## Sr2HgO3 [R-3m]
ML-HSE06 results
predicted min. direct gap: 3.96 eV